Values estimated by a neural network for real and hypothetical materials (not simulated directly).

Compound; Functional; ρ_mass [g/cm3]
amorphous Se12Si26S62; an ML model of a learned potential; 1.91
Ge0.36Sb0.18Te0.46 glass; an ML model of a learned potential; 5.64